ML-r2SCAN+rVV10 gives orthorhombic BaZrBi3 (Pmn2_1, No. 31) an ε_2 at 0.75 eV excluding the intraband (Drude) term of 23.7. ML-r2SCAN predicts that tetragonal HfCoGe (P4/nmm, No. 129) has an ε_2 at 0.75 eV excluding the intraband (Drude) term of 30.2. ML-r2SCAN gives tetragonal Pt2CuSc (P4/mmm, No. 123) an ε_2 at 0.75 eV excluding the intraband (Drude) term of 12.0. ML-r2SCAN gives cubic YLaIr4 (F-43m, No. 216) an ε_2 at 0.75 eV excluding the intraband (Drude) term of 75. ML-r2SCAN gives WNb2Si (Cmcm) an ε_2 at 0.75 eV excluding the intraband (Drude) term of 56. ML-r2SCAN predicts that triclinic Sr13Pt2 (P-1, No. 2) has an ε_2 at 0.75 eV excluding the intraband (Drude) term of 36.1. ML-r2SCAN gives monoclinic Y4Ni2InGe4 (C2/m, No. 12) an ε_2 at 0.75 eV excluding the intraband (Drude) term of 26.0. ML-r2SCAN gives triclinic Ca6Zr10Ti2Cu9Bi6 (P1, No. 1) an ε_2 at 0.75 eV excluding the intraband (Drude) term of 29.6. ML-r2SCAN gives monoclinic La15Ti2Pd3 (C2/m, No. 12) an ε_2 at 0.75 eV excluding the intraband (Drude) term of 68. ML-r2SCAN+rVV10 gives tetragonal Sr4Mg3Sb8 (I-42m, No. 121) an ε_2 at 0.75 eV excluding the intraband (Drude) term of 12.2. ML-r2SCAN gives MgPd3Ag (Imma) an ε_2 at 0.75 eV excluding the intraband (Drude) term of 32.6. ML-r2SCAN gives hexagonal Hf14GaSi (P-6m2, No. 187) an ε_2 at 0.75 eV excluding the intraband (Drude) term of 58. ML-r2SCAN gives tetragonal BaNi2SbP (P4/nmm, No. 129) an ε_2 at 0.75 eV excluding the intraband (Drude) term of 31.4. ML-r2SCAN predicts that tetragonal PtPdSn2 (P4/nmm, No. 129) has an ε_2 at 0.75 eV excluding the intraband (Drude) term of 42.4. ML-r2SCAN gives AgRuAs (Pnma) an ε_2 at 0.75 eV excluding the intraband (Drude) term of 22.2. ML-r2SCAN predicts that La2Fe3Si (P63/mmc) has an ε_2 at 0.75 eV excluding the intraband (Drude) term of 52.